| Formula | Functional | Remark | Ideal work of separation [J/m^2] |
|---|---|---|---|
| bilayer YTe3 | ML-r²SCAN+rVV10 | this method failed a lab check | 0.380 |
| bilayer ZrIrSe4 | ML-r²SCAN+rVV10 | this method failed a lab check | 0.364 |
| double-layer HgSe$_{2}$Cl | ML-r²SCAN+rVV10 | this method failed a lab check | 0.348 |
| double-layer SnS$_{3}$ | ML-r²SCAN+rVV10 | this method failed a lab check | 0.267 |
| bilayer SrHCl | ML-r²SCAN+rVV10 | this method failed a lab check | 0.374 |
| double-layer ZrTeS | ML-r²SCAN+rVV10 | this method failed a lab check | 0.283 |
| double-layer SrCl$_{2}$ | ML-r²SCAN+rVV10 | this method failed a lab check | 0.266 |
| double-layer HfTiTe$_{4}$ | ML-r²SCAN+rVV10 | this method failed a lab check | 0.338 |
| bilayer Sn3Se4 | ML-r²SCAN+rVV10 | this method failed a lab check | 0.351 |
| double-layer NaSi$_{2}$H$_{3}$O$_{3}$ | ML-r²SCAN+rVV10 | this method failed a lab check | 0.206 |
| double-layer SiSb$_{2}$As$_{4}$ | ML-r²SCAN+rVV10 | this method failed a lab check | 0.316 |
| double-layer CrAsS$_{4}$ | ML-r²SCAN+rVV10 | this method failed a lab check | 0.263 |
| double-layer MnCoTe$_{4}$ | ML-r²SCAN+rVV10 | this method failed a lab check | 0.512 |
| double-layer Lu$_{2}$GeI$_{2}$ | ML-r²SCAN+rVV10 | this method failed a lab check | 0.239 |
| double-layer SnAs$_{2}$ | ML-r²SCAN+rVV10 | this method failed a lab check | 0.350 |
| bilayer Mo2PdSe6 | ML-r²SCAN+rVV10 | this method failed a lab check | 0.352 |
| double-layer V$_{2}$O$_{5}$ | ML-r²SCAN+rVV10 | this method failed a lab check | 0.435 |
| double-layer Ru$_{2}$PdTe$_{6}$ | ML-r²SCAN+rVV10 | this method failed a lab check | 0.669 |
| double-layer MoCu$_{2}$Se$_{4}$ | ML-r²SCAN+rVV10 | this method failed a lab check | 0.316 |
| double-layer ZrTaSe$_{4}$ | ML-r²SCAN+rVV10 | this method failed a lab check | 0.333 |
| As$_{2}$S$_{3}$ bilayer (space group No. 2) | ML-r²SCAN+rVV10 | this method failed a lab check | 0.261 |
| double-layer CuYP$_{2}$Se$_{6}$ | ML-r²SCAN+rVV10 | this method failed a lab check | 0.260 |
| double-layer CrSiTe$_{3}$ | ML-r²SCAN+rVV10 | this method failed a lab check | 0.274 |
| double-layer RbCSeO$_{3}$F$_{3}$ | ML-r²SCAN+rVV10 | this method failed a lab check | 0.165 |
| double-layer LiSbO$_{2}$ | ML-r²SCAN+rVV10 | this method failed a lab check | 0.275 |
| double-layer VCl$_{2}$ | ML-r²SCAN+rVV10 | this method failed a lab check | 0.203 |
| LiSbP2Se6 (2L) | ML-r²SCAN+rVV10 | this method failed a lab check | 0.253 |
| double-layer Zr$_{5}$As$_{2}$S$_{4}$ | ML-r²SCAN+rVV10 | this method failed a lab check | 0.378 |
| bilayer MoOSe | ML-r²SCAN+rVV10 | this method failed a lab check | 0.346 |
| bilayer In2Ge4O11 | ML-r²SCAN+rVV10 | this method failed a lab check | 0.408 |
| double-layer Bi$_{2}$S$_{3}$ | ML-r²SCAN+rVV10 | this method failed a lab check | 0.271 |
| bilayer VNi2Te2 | ML-r²SCAN+rVV10 | this method failed a lab check | 0.381 |